Estimated by a model fitted to DFT

* C [Fd-3m], Bi atom occupying a C site beside an Al atom occupying a C site: surrogate HSE06 charge-neutral pair binding energy 3.76 eV